Recall: the ML-estimated bandgap of CeCo0.01Ru0.99BO5 is 1.24 electron volts.

Recall: the ML-estimated bandgap of HfZnAg2S4 is 2.24 electron volts.